Learned estimates of DFT results

Q: What does ML-DFT-r2SCAN give for orthorhombic PdCu₂Zn₂ (Immm)?
A: The d ln M/d ln V is 1.62.

Q: What does ML-DFT-r2SCAN give for KCa12La4O18(SO4)2F (R-3m)?
A: The vibrational free energy at 100 K is 60.6 meV atom⁻¹.